Estimates for ideal, clean interfaces

Calculations on cubic ZrIr₃(111) on a fcc Pt(111) substrate with ML-r2SCAN+rVV10 yield a work of separation of 5.23 J/m². With ML-r2SCAN+rVV10, we obtain for cubic LaPd₃(100) on a fcc Pt(100) substrate a work of separation of 3.97 J/m². With ML-r2SCAN+rVV10, we obtain for tetragonal FePt(001) on a monoclinic Pd₇Se₂(001) substrate a work of separation of 3.72 J/m². Calculations on K(110) on Al2O3(11−20) (corundum structure) with ML-r2SCAN+rVV10 (remark: this method failed a lab check: a work of adhesion's change between two substrates) yield a work of separation of 0.72 J/m². With ML-r2SCAN+rVV10, we obtain for Pnnm NiSb2(101) on P6/mmm HfB2(10-11) a work of separation of 2.15 J/m². With ML-r2SCAN+rVV10, we obtain for cubic YIr₂(111) on a L12 HfIr₃(111) substrate a work of separation of 4.71 J/m². Calculations on R-3m KNdTe2(10-14) on Pnma Ca2Sn(100) with ML-r2SCAN+rVV10 yield a work of separation of 0.77 J/m². With ML-r2SCAN+rVV10, we obtain for hexagonal Hf₅Ge₃(0001) on a trigonal Ge₂As₂Te₅(0001) substrate (remark: this method failed a lab check: work of separation) a work of separation of 2.55 J/m². With ML-r2SCAN+rVV10, we obtain for orthorhombic KAs(001) on a trigonal La₂O₃(0001) substrate a work of separation of 0.36 J/m². With ML-r2SCAN+rVV10, we obtain for Rh(001)/B-ended MgB₂(0001) (remark: this method has passed no lab check, and failed one on pairs that react) a work of separation of 5.62 J/m². With ML-r2SCAN+rVV10, we obtain for P21/c Co2Al9(011) on P63/mmc Sc2O2S(0001) (remark: this method failed a lab check: work of separation) a work of separation of 1.45 J/m². With ML-r2SCAN+rVV10, we obtain for trigonal SrGeTeO₆(112̄0) on a monoclinic SrAl₄O₇(100) substrate a work of separation of 1.59 J/m². With ML-r2SCAN+rVV10, we obtain for orthorhombic Sb₂S₃(100) on a tetragonal Si₃Ge(110) [diamond structure (100)] substrate a work of separation of 1.04 J/m². Calculations on hexagonal PtSn(101̄0) on an orthorhombic LaRh(111) substrate with ML-r2SCAN+rVV10 yield a work of separation of 2.22 J/m². Calculations on Pm-3m ZrRu(111) on P-3m1 MgI2(01-11) with ML-r2SCAN+rVV10 (remark: this method failed a lab check: work of separation) yield a work of separation of 1.55 J/m². Calculations on I4/mmm TaNi2(112) on Fm-3m Cu(111) with ML-r2SCAN+rVV10 yield a work of separation of 3.48 J/m². Calculations on I-4 ZnGa2Te4(100) on Fm-3m MgO(100) with ML-r2SCAN+rVV10 yield a work of separation of 0.23 J/m². Calculations on tetragonal Hf₂Ge(112) on a cubic ScPt(111) substrate with ML-r2SCAN+rVV10 yield a work of separation of 3.21 J/m². Calculations on orthorhombic IrGe(001) on a cubic FeRh(110) substrate with ML-r2SCAN+rVV10 yield a work of separation of 3.17 J/m². Calculations on monoclinic Nb₂O₅(100) on a rhombohedral ZnPdF₆(0001) substrate with ML-r2SCAN+rVV10 yield a work of separation of 0.44 J/m². With ML-r2SCAN+rVV10, we obtain for Heusler Co₂MnGe(110) on a cubic Laves phase PrPt₂(100) substrate a work of separation of 3.21 J/m². With ML-r2SCAN+rVV10, we obtain for tetragonal SnO₂(101) on a trirutile Bi₂MgO₆(101) substrate a work of separation of 1.89 J/m². With ML-r2SCAN+rVV10, we obtain for cubic ZnSe(110) on a cubic NaCl(110) substrate a work of separation of 0.67 J/m². With ML-r2SCAN+rVV10, we obtain for cubic YZn(100) on a cubic Sc₄C₃(110) substrate (remark: this method failed a lab check: work of separation) a work of separation of 2.31 J/m².